Values estimated by a neural network (not calculations):

[ML-r2SCAN+rVV10] HfTaC2 (space group Pnma), (001) surface: surface formation energy = 2.6 J/m²
[ML-r2SCAN+rVV10] Pt(001)–Al-ended 211 MAX-structured Nb2AlC(0001) interface (remark: this method failed a lab check): work of separation W_sep = 5.4 J/m²
[ML-r2SCAN meta-GGA] TiMo3Fe8 (space group P3m1, trigonal), (01-12)-oriented surface: work function φ = 4.2 eV
[ML-r2SCAN meta-GGA] Cu2IrO4 (space group P4122), neutral Cu vacancy, Cu-rich: formation energy = 1.5 eV
[ML-HSE06 hybrid DFT] non-crystalline Ga10Si7Te64Se19 (remark: a learned potential made the glass): predicted electronic gap not counting tail states = 1.4 eV
[ML-r2SCAN+rVV10 with HSE06 band edges] Pm-3m SrTiO3(100) on Ia-3 Gd2O3(110) (remark: 4f levels left out): VBM of the film relative to the substrate = 0.4 eV
[ML-r2SCAN meta-GGA] interface between YZn3 and In2AsP(001): interfacial energy = -0.3 J/m²
[ML-r2SCAN meta-GGA] InS (space group P6_3/mmc, hexagonal), (0001)-oriented surface: IP = 6.4 eV
[ML-r2SCAN meta-GGA] SrZn2Ga5 (space group I4mm, tetragonal), (100)-oriented surface: work function φ = 3.9 eV
[ML-r2SCAN+rVV10 with HSE06 band edges] orthorhombic BaTiO3(100)/monoclinic TaON(100) heterojunction: VBM of the film relative to the substrate = -0.5 eV
[ML-r2SCAN+rVV10 with HSE06 band edges] monolayer Bi2Te3 supported on Os(10-10) (remark: this method failed a lab check): electron Schottky barrier = -0.5 eV
[an ML model of a learned potential] non-crystalline Si0.78Mg0.22O1.526N0.17: ρ = 2.4 g/cm³